A fitted model's guesses for materials that may not exist (not calculations)

At the ML-r2SCAN level, the Ca-Y-Au-Sn compound CaYAuSn [F-43m, #216] shows an interband contribution to ε2 at 1 eV of 27.

At the ML-r2SCAN level, the barium platinum phosphide BaPt2P4 [I4/mmm, #139] shows an interband contribution to ε2 at 1 eV of 10.

According to ML-r2SCAN, TiPd2Al3 [P-3m1] has an interband contribution to ε2 at 1 eV of 34.

According to ML-r2SCAN, the copper aluminum silicide Cu6Al5Si [Cmmm, #65] has an interband contribution to ε2 at 1 eV of 46.

According to ML-r2SCAN, AlSb3Pd8Au7 [P-43m] has an interband contribution to ε2 at 1 eV of 38.

According to ML-r2SCAN, Sr3Mg3V7Ga3Ge3 [I4/mmm, #139] has an interband contribution to ε2 at 1 eV of 20.

At the ML-r2SCAN level, the Cr-Nb-Pt compound Cr6NbPt2 [C2/m, #12] shows an interband contribution to ε2 at 1 eV of 44.

At the ML-r2SCAN+rVV10 level, Ba6AlAg3RhSe4 [C2/m] shows an interband contribution to ε2 at 1 eV of 8.